Estimates, from a fitted model

Columns: ML-estimated mean atomic volume [Å³]; ML-estimated total thermal conductivity [W m⁻¹ K⁻¹]; ML-estimated thermal expansion coefficient [10⁻⁶/K]; ML-estimated Debye temperature [K]; ML-estimated modulus of compression [GPa]
RbH2C4Br3O4 17.6, 1.38, 34.5, 167, 9.6
Dy2Ca2GeO7 13.5, 2.49, 8.5, 443, 133
FeAl3 14.7, 6.9, 12.4, 572, 108
Rb7LiNi2P2O6 [No. 15] 23, 1.01, 27.0, 207, 24.1
GdCr3H18Se3O18F9 [No. 176] 10.8, 1.35, 21.4, 320, 26.6
Ag2MnSiSe4 24, 0.422, 7.8, 185, 52
SnSb6C8 19.0, 10.2, 11.0, 266, 42.5
CeSeF [No. 129] 20, 2.39, 14.5, 298, 88
As3Ru2 16.2, 9.5, 8.9, 418, 163
YAu2 20, 55, 14.0, 234, 109
PVTa2S4 17.0, 2.87, 10.4, 339, 112
YPrGe2O7 13.6, 2.47, 5.6, 419, 127
Be3H4P2Se10 21, 2.86, 17.1, 213, 19.6
Al(AuSi)2 [No. 139] 16.9, 34.4, 13.5, 256, 122
Ho2CuSi4O12 12.5, 3.91, 6.4, 471, 99
Fe2AgS2.97Se0.03 21, 3.01, 9.8, 232, 47.7
Nd2Ni6Ge3 15.5, 9.4, 13.0, 311, 125
NaFeTe3O8 14.5, 1.50, 15.4, 299, 48.2
K2FeO3 16.1, 2.34, 23.2, 312, 46.4
NaC6Se2O3F5 15.1, 1.41, 29.0, 188, 10.7
Rb2EuCuBr4Cl2 31, 0.77, 26.3, 141, 19.2
Sn2Br2O7F2 16.1, 1.63, 25.3, 228, 25.4
Zr3Ni4Sn2 [No. 189] 16.5, 9.4, 10.6, 352, 141
K2NaMnF6 14.3, 2.11, 23.2, 366, 47.8